{"formula": "rhombohedral Li6MoO6", "sg": "R-3", "xc": "ML-r²SCAN", "effective mass of electrons [m_e]": 2.8}
{"formula": "LiV2(PO4)3", "sg": "P1", "xc": "ML-r²SCAN", "effective mass of electrons [m_e]": 13.0}
{"formula": "tetragonal LiTlAu2F8", "sg": "I422", "xc": "ML-r²SCAN", "effective mass of electrons [m_e]": 4.3}
{"formula": "hexagonal BeMn2Se3", "sg": "P63", "xc": "ML-r²SCAN", "effective mass of electrons [m_e]": 3.0}